Calculated results with some random noise added

approximate DFT-HSE06 run on 4H-silicon carbide, pair made of substitutional Be on the Si site and substitutional vanadium on the Si site finished: pair binding energy ((Be(Si)-vanadium(Si))′ formed from Be(Si)′ + vanadium(Si)^×, positive = bound) = 1.32 eV
approximate HSE06 run on c-Si, S on the Si site finished: +2/+1 charge-state transition energy above the VBM = 0.62 eV